# Predictions of a model fitted to DFT for known or invented materials (not calculations)

ML-DFT-HSE06 run on monoclinic Mg2Ag2S3 (C2/m, monoclinic) finished: estimated band gap E_g = 1.8 eV
ML-DFT-HSE06 run on orthorhombic Cs2PbSnBi2 (Pnma, orthorhombic) finished: estimated band gap E_g = 1.2 eV
ML-DFT-HSE06 run on (PaF)2(SeF3)2·5H2O (C2/c) finished: estimated band gap E_g = 3.1 eV
ML-DFT-HSE06 run on monoclinic KSm(CO3)2 (C2/c, monoclinic) (remark: 4f levels left out) finished: estimated band gap E_g = 6.2 eV
ML-DFT-HSE06 run on orthorhombic Cs2NaCl3 (Cmcm, orthorhombic) finished: estimated band gap E_g = 6.3 eV
ML-DFT-HSE06 run on monoclinic Ca2B5O9Cl·H2O (Cc, monoclinic) finished: estimated band gap E_g = 7.2 eV
ML-DD-r2SCANH with spin-orbit coupling run on tetragonal ordered Mg0.25Hg0.25Zn0.5Te (I-42m, tetragonal) finished: estimated band gap E_g = 1.9 eV
ML-DFT-HSE06 run on orthorhombic AlVMoO7 (Pnma, orthorhombic) finished: estimated band gap E_g = 4.1 eV
ML-DFT-HSE06 run on orthorhombic LaYNb2O2N4 (Pmc21, orthorhombic) finished: estimated band gap E_g = 2.3 eV
ML-GW (G0W0@r2SCAN) run on orthorhombic Ra2Al3Bi11O24 (Cmc21, orthorhombic) finished: estimated band gap E_g = 2.7 eV
ML-DFT-HSE06 run on C8H6N2O5W (P-1) finished: estimated band gap E_g = 3.7 eV
ML-DFT-HSE06 run on Ti3NbS6 (R-3) finished: estimated band gap E_g = 0.0 eV
ML-DFT-HSE06 run on orthorhombic Ca2In3Al2Si2N9 (Pna21, orthorhombic) finished: estimated band gap E_g = 3.0 eV
ML-DFT-HSE06 run on cubic ordered YAl0.875Ga0.125O3 (Ia-3, cubic) finished: estimated band gap E_g = 5.7 eV
ML-DFT-HSE06 run on orthorhombic RbKPtSe2 (Imm2, orthorhombic) finished: estimated band gap E_g = 2.0 eV
ML-DFT-HSE06 run on Mn2Cu3Bi2Se8 (P6mm) finished: estimated band gap E_g = 0.0 eV
ML-GW (G0W0@r2SCAN) run on rhombohedral CaV2F12 (R-3m, rhombohedral) finished: estimated band gap E_g = 7.4 eV
ML-DFT-HSE06 run on triclinic C18H4CdF10N2O4 (P-1, triclinic) finished: estimated band gap E_g = 3.6 eV
ML-DFT-HSE06 run on Ba2Sr3Nd25Bi20 (C2/m) (remark: 4f levels left out) finished: estimated band gap E_g = 0.0 eV
ML-DFT-HSE06 run on monoclinic AgMg(SO4)2 (P21/m, monoclinic) finished: estimated band gap E_g = 1.8 eV
ML-DFT-HSE06 run on trigonal NiCoMnMo4B7N7SeS7Br6 (P-3, trigonal) finished: estimated band gap E_g = 1.4 eV
ML-DFT-HSE06 run on monoclinic Rb2AgBi3Se6 (C2/m, monoclinic) finished: estimated band gap E_g = 1.3 eV
ML-DFT-HSE06 run on tetragonal Cs2NbSBr5 (I4mm, tetragonal) finished: estimated band gap E_g = 2.4 eV
ML-DFT-HSE06 run on orthorhombic Be6AlZnSb3Te10 (Pma2, orthorhombic) finished: estimated band gap E_g = 1.1 eV
ML-DFT-HSE06 run on orthorhombic ScHf2Rh (Immm, orthorhombic) finished: estimated band gap E_g = 0.0 eV
ML-G0W0 with spin-orbit coupling run on Cu2ZnSr2S5 (Cm) finished: estimated band gap E_g = 1.1 eV
ML-DFT-HSE06 run on triclinic CrH33C24N2Cl3O4 (P-1, triclinic) finished: estimated band gap E_g = 3.1 eV
ML-DFT-HSE06 run on rhombohedral Mn3Ni3O8 (R-3m, rhombohedral) finished: estimated band gap E_g = 0.5 eV
ML-HSE06+D3 run on rhombohedral ordered BeTe0.8S0.2 (R-3m, rhombohedral) finished: estimated band gap E_g = 1.8 eV
ML-PBE0 run on rhombohedral Mg8W15NbO32 (R-3m, rhombohedral) finished: estimated band gap E_g = 2.2 eV
ML-DFT-HSE06 run on triclinic CuH8C13I2Br3O (P-1, triclinic) finished: estimated band gap E_g = 2.5 eV
ML-DFT-HSE06 run on trigonal K2ZrO2(O2) (P-3m1, trigonal) finished: estimated band gap E_g = 4.7 eV